Output of a DFT surrogate (not calculations)

Q: What does ML-HSE give for CsNbO2 [P-31m]?
A: The estimated Eg (direct) is 1.51 eV.

Task: estimate the ML-r2SCAN+rVV10 result for F-43m CdS(110) on Fd-3m ZnCr2O4(110).
Answer: shortest film–substrate distance 2.23 Å